All values below are estimates from a machine-learned model of what the named method would give, not calculations or measurements. Some random noise has been added.

In the ML-estimated hybrid DFT (HSE06) description of a pair made of a C interstitial defect and a substitutional Be impurity at the Ti site (C_i–Be_Ti) in rutile (titanium dioxide), the binding energy (positive if they attract) (between neutral defects) is 4.1 eV.
Estimated best-site segregation energy for the zinc interstitial sitting between the ScCu film and the Si(001) surface (remark: an idealized interface) (ML-estimated DFT (r2SCAN)): -1.6 eV.
Next is the defect in Ge made by adding one molybdenum atom in an interstitial position to the vacancy-centred B4V cluster, where ML-estimated hybrid DFT (HSE06) puts the incremental binding energy (separate cluster and interstitial minus the combined complex, all neutral) at 4.63 eV.
With ML-estimated hybrid DFT (HSE06), the binding energy (energy cost of separating the pair) for neutral pair from neutral constituents for interstitial Cl next to interstitial Nb in wurtzite AlN (P63mc) is about 4.6 eV.
Evaluating the bulk-to-interface segregation energy for interstitial iron at the buried interface of Hf$_3$Ge$_2$-covered Ge(110) (remark: an idealized interface) with ML-estimated DFT (r2SCAN) gives about -2.28 eV.
Result for a pair made of an interstitial C atom and As substituting for O in cassiterite (SnO2), ML-estimated hybrid DFT (HSE06) level, E_bind (positive = bound) for neutral pair from neutral constituents: 1.1 eV.
For reference, the ML-estimated hybrid DFT (HSE06) binding energy (positive if they attract) (between neutral defects) for a vacancy–chlorine defect pair (Vac_O–Cl_O) in α-tin(II) oxide is 0.95 eV.
The table lists the ML-estimated hybrid DFT (HSE06) binding energy (positive if they attract) (between neutral defects) for Pd on Si's site next to interstitial Hf in diamond cubic Si (Fd-3m) as 2.4 eV.
This section concerns gallium occupying one Si site at the Si(001) face beneath a layer of Hf$_3$Ge$_2$ (U3Si2 type) (remark: an idealized interface), whose best-site segregation energy in ML-estimated DFT (r2SCAN) is about -0.99 eV.
Entry for the Pb(111)/MgO(110) interface after the addition of 6.7e14 atoms/cm² of nitrogen (remark: not checked against measurements): ML-estimated DFT (r2SCAN) work of separation = about 0.11 J/m^2.
For the complex formed by the Nb interstitial and a Be atom occupying a Ge lattice site in zinc-blende Si0.5Ge0.5 (F-43m, alloy in an ordered configuration), the binding energy of the complex (neutral pair from neutral constituents, positive if bound) at the ML-estimated hybrid DFT (HSE06) level of theory is 2.1 eV.
[ML-estimated hybrid DFT (HSE06)] The neutral-pair binding energy (positive when the pair is more stable than its separate neutral parts) for bismuth on the Se sublattice paired with one molybdenum atom adsorbed on the sheet at nearest-neighbour distance in WSe$_2$ monolayer is 1.60 eV.
